Machine-learning estimates, not calculations

Within ML-estimated r2SCAN+rVV10, cubic NdZn(110) on top of monoclinic InNbO$_{4}$(110) (remark: this method failed a lab check: work of separation) is found to have a work of separation (WoS) of 2.39 J/m^2.